Learned estimates of DFT results for known or invented materials

With an ML model of the study of a defect (r2SCAN+rVV10, against HSE06's band edges), we obtain for the H interstitial in Al2 Se5 [Cc] (remark: further charges may be stable) an energy of formation of the defect with the Fermi energy at the gap centre, in the growth limit that favours it of 1.14 eV.
Calculations on the InGaAs (In content 68.75%)–InAlAs (In content 75%) heterointerface on a (001) InAs substrate with ML-HSE06 + SOC (remark: this method failed a lab check) yield a conduction band step from In0.6875Ga0.3125As to In0.75Al0.25As of 0.31 eV.
Calculations on Pu4 Te5 [P4/nbm] with ML-r2SCAN meta-GGA yield a predicted VBM–CBM gap of 0.00 eV.
With ML-HSE06 hybrid DFT, we obtain for a (112)-oriented surface of Al1 Ca3 F1 O4 [I4/mcm] (from the bulk band edges) an ionization potential (IP) of 4.38 eV.